{"compound": "HfNi2Si2 on AlAs(001)", "method": "ML-r²SCAN with HSE06 band edges", "remark": "this method failed a lab check", "electron barrier [eV]": 0.97}
{"compound": "Ta3Au on Si(111), with segregated Ge", "method": "ML-r²SCAN with HSE06 band edges", "remark": "this method failed a lab check", "electron barrier [eV]": 0.42}
{"compound": "CuGa2/c-BN (110) stack", "method": "ML-r²SCAN with HSE06 band edges", "remark": "this method failed a lab check", "electron barrier [eV]": 2.40}
{"compound": "YSn3/AlGaAs2 (110) stack", "method": "ML-r²SCAN with HSE06 band edges", "remark": "this method failed a lab check", "electron barrier [eV]": 0.93}
{"compound": "V3B2/Si (100) stack", "method": "ML-r²SCAN with HSE06 band edges", "remark": "this method failed a lab check", "electron barrier [eV]": 0.45}
{"compound": "TaIr on 4H-SiC(000-1)", "method": "ML-r²SCAN with HSE06 band edges", "remark": "this method failed a lab check", "electron barrier [eV]": 1.04}
{"compound": "TiS/AlGaN2 (000-1) stack", "method": "ML-r²SCAN with HSE06 band edges", "remark": "this method failed a lab check", "electron barrier [eV]": 1.49}
{"compound": "Au5Sn on InGaAs2(001)", "method": "ML-r²SCAN with HSE06 band edges", "remark": "this method failed a lab check", "electron barrier [eV]": 0.07}
{"compound": "MgEr/Ge (111) stack", "method": "ML-r²SCAN with HSE06 band edges", "remark": "this method failed a lab check; 4f levels left out", "electron barrier [eV]": 0.41}
{"compound": "Pt3Si/SiGe (110) stack", "method": "ML-r²SCAN with HSE06 band edges", "remark": "this method failed a lab check", "electron barrier [eV]": 0.82}
{"compound": "IrSn/AlGaAs2 (001) stack", "method": "ML-r²SCAN with HSE06 band edges", "remark": "this method failed a lab check", "electron barrier [eV]": 0.97}
{"compound": "Ti2Ga3/AlGaN2 (0001) stack", "method": "ML-r²SCAN with HSE06 band edges", "remark": "this method failed a lab check", "electron barrier [eV]": 1.22}
{"compound": "ScNi2Ga/H-terminated diamond (100) stack", "method": "ML-r²SCAN with HSE06 band edges", "remark": "this method failed a lab check", "electron barrier [eV]": 4.53}
{"compound": "Cr3Ga/Si (111) stack", "method": "ML-r²SCAN with HSE06 band edges", "remark": "this method failed a lab check", "electron barrier [eV]": 0.44}
{"compound": "Zr2Ni on InGaP2(001)", "method": "ML-r²SCAN with HSE06 band edges", "remark": "this method failed a lab check", "electron barrier [eV]": 0.71}
{"compound": "YZn12/Si (111) stack, with interfacial Be", "method": "ML-r²SCAN with HSE06 band edges", "remark": "this method failed a lab check", "electron barrier [eV]": 0.51}
{"compound": "LaH2 on H-terminated diamond(001)", "method": "ML-r²SCAN with HSE06 band edges", "remark": "this method failed a lab check", "electron barrier [eV]": 3.76}
{"compound": "PdSn4/Ge (111) stack", "method": "ML-r²SCAN with HSE06 band edges", "remark": "this method failed a lab check", "electron barrier [eV]": 0.68}
{"compound": "Ti5Sn3/Si (100) stack", "method": "ML-r²SCAN with HSE06 band edges", "remark": "this method failed a lab check", "electron barrier [eV]": 0.34}
{"compound": "PtSn4/c-BN (001) stack", "method": "ML-r²SCAN with HSE06 band edges", "remark": "this method failed a lab check", "electron barrier [eV]": 3.26}
{"compound": "PdSi/In2AsP (001) stack", "method": "ML-r²SCAN with HSE06 band edges", "remark": "this method failed a lab check", "electron barrier [eV]": 0.02}
{"compound": "LaZn4 on GaSb(110)", "method": "ML-r²SCAN with HSE06 band edges", "remark": "this method failed a lab check", "electron barrier [eV]": 0.29}
{"compound": "Mo3Ga/Si (111) stack", "method": "ML-r²SCAN with HSE06 band edges", "remark": "this method failed a lab check", "electron barrier [eV]": 0.45}
{"compound": "LaRh3/c-BN (110) stack", "method": "ML-r²SCAN with HSE06 band edges", "remark": "this method failed a lab check", "electron barrier [eV]": 2.31}
{"compound": "Rh3Te2/Si (110) stack", "method": "ML-r²SCAN with HSE06 band edges", "remark": "this method failed a lab check", "electron barrier [eV]": 0.62}
{"compound": "AuZn on 3C-SiC(001)", "method": "ML-r²SCAN with HSE06 band edges", "remark": "this method failed a lab check", "electron barrier [eV]": 0.47}
{"compound": "YPt3/InGaP2 (001) stack", "method": "ML-r²SCAN with HSE06 band edges", "remark": "this method failed a lab check", "electron barrier [eV]": 0.76}
{"compound": "Ti2Cu3/Si (110) stack", "method": "ML-r²SCAN with HSE06 band edges", "remark": "this method failed a lab check", "electron barrier [eV]": 0.37}
{"compound": "OsO2/InP (110) stack", "method": "ML-r²SCAN with HSE06 band edges", "remark": "this method failed a lab check", "electron barrier [eV]": 0.28}
{"compound": "Hf2Ga3 on CdZnTe2(001)", "method": "ML-r²SCAN with HSE06 band edges", "remark": "this method failed a lab check", "electron barrier [eV]": 0.78}
{"compound": "ScPt/4H-SiC (000-1) stack", "method": "ML-r²SCAN with HSE06 band edges", "remark": "this method failed a lab check", "electron barrier [eV]": 1.68}
{"compound": "ZrVSi/Ge (111) stack", "method": "ML-r²SCAN with HSE06 band edges", "remark": "this method failed a lab check", "electron barrier [eV]": 0.48}